Wherever a method is named below, the value is a machine-learned estimate of what it would give, not a calculation or measurement. Some random noise has been added.

Q: What is the ML-estimated r2SCAN interfacial work of separation for the Ir(001)/scheelite-type LiYF4(112) junction incorporating S at an areal density of 12.8 nm^-2 (remark: not checked against measurements)? A: about 0.1 J/m².
For the Ru(0001)/Ta2C(01-12) (anti-CdI2 structure) interface with 13.3 atoms/nm² of S (remark: not checked against measurements), ML-estimated r2SCAN gives the relaxed work of separation (cost per unit area of detaching the film, with the impurity on the more favourable face) as 2.7 J/m².
The ML-estimated r2SCAN+rVV10 relaxed film-substrate work of separation for Mo(110)/pseudobrookite-type Ta3N5(110) with H impurities at 3.6e14 cm⁻² between film and substrate (remark: this method failed its lab check) is 2.2 J/m².
ML-estimated r2SCAN relaxed interfacial work of separation for Ga(010) bonded to rutile-type TiO2(110) with Cl impurities at 2.6e14 cm⁻² in between (remark: not checked against measurements): 0.70 J/m2.
At the ML-estimated r2SCAN+rVV10 level, the relaxed work of adhesion for the Sb(0001)/rock salt-type NaCl(001) interface with F at a coverage of 1.57 ML (remark: this method failed a lab check: a work of adhesion's change between two substrates) is 0.2 J/m².
Applied to Au(001) deposited over B impurities at 7.6e14 cm⁻² on rock salt-type NaCl(110) (remark: not checked against measurements), ML-estimated r2SCAN gives the relaxed adhesion energy (work per area to split the interface, minimized over which surface keeps the impurity) as 0.24 J/m².
Next is the Tl(0001)/Si2N2O(110) (sinoite structure) stack with 2.0 atoms of F per square nanometre between the layers (remark: not checked against measurements), where ML-estimated r2SCAN puts the film-substrate work of separation (including relaxation, with the impurity remaining on the surface where it is more stable) at about 0.91 J/m2.
